| Compound | Symmetry | Case | Functional | Remark | Result |
|---|---|---|---|---|---|
| ZnO (zinc monoxide) | P63mc, #186 | lithium substituting for zinc (Li_{Zn}) | ML-PBE0 | further charges may be stable | transition level above valence band (0/-1) 0.52 eV |
| a-HfSiO4 covered by crystalline Ir | - | - | ML-DFT (r2SCAN) | a learned potential made the glass | unrelaxed work of separation 0.74 J/m² |